# Output of a DFT surrogate for known or invented materials (not first-principles results)

Formula, Theory, Remark, Electron barrier from Si into In0.125Ga0.875P [eV]
Si/InGaP (12.5% In) heterostructure on Si(001), ML-HSE06+SOC, this method failed a lab check, 0.5